These calculated values have been blurred a little, so none is exact

Crystal & Space group & System & Functional & Remark & Result \\
\hline
CuAu-I ordered InGaAs$_{2}$ & P$\bar{4}$m2 & In vacancy (V$_\text{In}$), ordered alloy structure & approximate DFT-HSE06 & v_In can rearrange into a lower defect; at or just beyond a band edge in HSE06 & trap depth E$_{c}$ − E$_{t}$ (−2/−3) -0.01 eV \\
monoclinic HfO$_{2}$ & P2$_{1}$/c & W–Sn defect pair (W$_\text{Hf}$–Sn$_\text{Hf}$) & approximate DFT-HSE06 & - & trap level E$_{t}$ − E$_{v}$ (−2/−3) 5.77 eV \\
A-type La$_{2}$O$_{3}$ & - & Al substituting for La (Al$_\text{La}$) & approximate DFT-HSE06 & - & trap level E$_{t}$ − E$_{v}$ (+1/0) 0.34 eV \\
diamond-cubic C & Fd$\bar{3}$m & Ge diffusing interstitially, net charge 0, unpaired electrons: 2 & approximate DFT-r2SCAN & If the spin changes on the way, to 0 unpaired electrons, the barrier in r2SCAN could be as low as 7.22 eV, or lower if opposite spins part; If the spin changes on the way, to 0 unpaired electrons, the barrier in HSE06 could be as low as 7.20 eV, or lower if opposite spins part & three-dimensional migration energy 7.57 eV \\
monoclinic ZrO$_{2}$ & - & Si–La defect pair (Si$_\text{Zr}$–La$_\text{Zr}$) & approximate DFT-HSE06 & the host may rearrange around La_Zr–Si_Zr(+1); the host may rearrange around La_Zr–Si_Zr(+2) & trap level E$_{t}$ − E$_{v}$ (+2/+1) 0.11 eV \\
2H-WSe$_{2}$ & - & P–N defect pair (P$_\text{Se}$–N$_\text{Se}$) & approximate DFT-HSE06 & N_Se–P_Se(-2) has its parts in two layers & binding energy (positive = bound) for E$_{F}$ at the CBM 0.23 eV \\
β-Ga2O3 & C2/m & Fe on Ga's site next to N on O's site & approximate DFT-HSE06 & - & trap level E$_{t}$ − E$_{v}$ (0/−1) 2.38 eV \\
cubic Sc$_{2}$O$_{3}$ & - & Si–N defect pair (Si$_\text{Sc}$–N$_\text{O}$) & approximate DFT-HSE06 & - & trap level E$_{t}$ − E$_{v}$ (+4/+3) 1.8 eV \\
Si & Fd-3m & Ti migration by the interstitial mechanism, diamond-cubic, charge +1, unpaired electrons: 3 & approximate DFT-r2SCAN & - & three-dimensional migration energy 2.02 eV \\
ZnO & - & Si–Si defect pair (Si$_\text{Zn}$–Si$_\text{Zn}$) & approximate DFT-HSE06 & Si_Zn–Si_Zn(+4) may not be converged; at or just beyond a band edge in HSE06 & trap level E$_{t}$ − E$_{v}$ (+4/+2) 2.1 eV \\
cubic Y2O3 & Ia-3 & interstitial H next to interstitial H & approximate DFT-HSE06 & - & binding energy (positive = bound) for E$_{F}$ at midgap -0.22 eV \\
HfZrO4 & Pc & Mg on Hf's site next to Y on Hf's site, an ordered alloy & approximate DFT-HSE06 & Mg_Hf–Y_Hf(-3) can rearrange into a lower defect; Mg_Hf–Y_Hf can rearrange into a lower defect & binding energy (positive = bound) for E$_{F}$ at midgap -0.06 eV \\